{"compound": "β-FeSi₂", "system": "interstitial zinc atom", "method": "ML-r2SCAN with HSE06 band edges", "remark": "further charges may be stable", "transition level above valence band (+1/0) [eV]": 1.2}
{"compound": "Sb₂O₂Se", "space_group": "R3̄m", "system": "ruthenium dopant on a selenium site", "method": "ML-HSE06", "remark": "further charges may be stable", "transition level above valence band (+1/0) [eV]": 0.4}